## BaNi₃AgBi₈ (P6₃/m)
ML-r2SCAN+rVV10 results
intraband plasma frequency: 3.2 eV

## amorphous Si25As75
ML-HSE06 results
remark: a learned potential made the glass
predicted E_g (without band tails): 1.9 eV

## Nb₂MnH₂ (P-3), (11-20)-oriented surface
ML-r2SCAN+rVV10 results
γ_surf: 2.2 J/m2

## amorphous Si0.7Dy0.3O1.35N0.34 on GaN
ML-r2SCAN with hybrid band edges results
remark: a learned potential made the glass; this method failed a lab check; 4f levels left out
barrier height for electrons going from the semiconductor to the insulator: 2.9 eV

## interface between Na (110) and WB (110)
ML-r2SCAN+rVV10 results
remark: this method failed a lab check
W_sep: 1.4 J/m2

## HfPd₂Ag₂ (Cmcm)
ML-r2SCAN results
incompressibility: 147 GPa

## NbTlB (Cmcm)
ML-r2SCAN results
predicted energy gap: 0.0 eV

## RhSbAs (P2₁/c)
ML-r2SCAN results
electron band mass: 0.6 m_e

## Cs8In4Sb3PdF24 (P1)
ML-r2SCAN+U results
formation energy per atom: -2.6 eV/atom

## CaSi7P10 (C2)
ML-r2SCAN results
remark: without LO-TO splitting
highest optical phonon frequency at Γ: 534 1/cm

## TiB/H-terminated diamond (001)
ML-r2SCAN results
specific interfacial energy: 3.0 J/m2

## HfSe₃ (001) with a CaO (100) overlayer
ML-r2SCAN+rVV10 results
remark: this method failed a lab check
W_sep: 0.4 J/m2

## Mg3HgSe4 (P1)
ML-r2SCAN+rVV10 results
incompressibility: 50 GPa

## Hf₅Si₃/β-Ga₂O₃ (001)
ML-r2SCAN with HSE06 band edges results
remark: this method failed a lab check
electron injection barrier: -0.1 eV

## ScMg₂VN₄ (Pmn2₁)
ML-r2SCAN results
total (electronic + ionic) dielectric constant: 12

## NaPF₆ (R-3)
ML-r2SCAN results
incompressibility: 16 GPa

## PbAl₂S₄ (Fddd)
ML-r2SCAN results
predicted energy gap: 3.1 eV

## K2GeSi6O15 (P-1), temperature: 300
ML-r2SCAN results
isotope-pure κ_ph at T = 300 K, averaged over directions (BTE, r2SCAN): 1.8 W/mK

## NiWSi metallic glass (atomic ratio Ni:W:Si = 78:15:7)
ML-r2SCAN results
remark: a learned potential made the glass; the modulus is about 15% above a fully relaxed glass's
Young's modulus: 146 GPa

## Ge/CdSSe (Se content 25%) interface (substrate: GaAs(001))
ML-HSE06 with spin–orbit coupling results
remark: this method failed a lab check
barrier height for electrons going from the first layer to the second layer: -0.5 eV

## CaNi₅Sb₃ (Cmcm)
ML-r2SCAN results
intraband plasma frequency: 2.7 eV

## CsBr (110)/CuInSe₂ (110) junction
ML-r2SCAN+rVV10 with HSE06 band edges results
barrier height for holes going from the film to the substrate: -2.3 eV

## Sc3P4C8S9 (Pm-3m)
ML-r2SCAN results
intrinsic resistivity at 300 K: 86 micro-ohm cm

## rhombohedral GeTe (11-20) with an YIr₂ (111) overlayer
ML-r2SCAN+rVV10 results
remark: this method failed a lab check
W_sep: 2.6 J/m2

## Y₄NiFe₃O₁₂ (P-1), (001)-oriented surface
ML-r2SCAN results
γ_surf: 1.4 J/m2

## Pt3Fe2PdH2 (C2/m)
ML-PBEsol results
predicted energy gap: 0.0 eV

## SiSe₂ (Ibam), Mo-on-Si substitution (Mo_Si)
an ML model of the study of a defect (r2SCAN+rVV10, against HSE06's band edges) results
remark: further charges may be stable
formation energy of the defect with the Fermi level at mid-gap, under growth conditions that favour it: 2.0 eV

## crystalline NbAlC₂/a-HfSiO₄ gate stack, with 7 interfacial O atoms per nm²
ML-r2SCAN results
remark: a learned potential made the glass
unrelaxed work of adhesion: 1.8 J/m2

## stack of two SiBi monolayers
ML-r2SCAN+rVV10 results
remark: this method failed a lab check
work of separation W_sep: 0.32 J/m2

## Li2PbSnF6 (R3)
ML-r2SCAN results
predicted energy gap: 4.5 eV

## β-AlGaO₃/β-AlIn₀.₂₅Ga₀.₇₅O₃ interface (substrate: β-Ga₂O₃(010))
an ML model of a dielectric-dependent hybrid with spin–orbit coupling results
remark: this method failed a lab check
barrier height for holes going from the first layer to the second layer: 0.1 eV

## Ba3Be2ZnF12 (P21), (210) surface
ML-r2SCAN results
γ_surf: 0.5 J/m2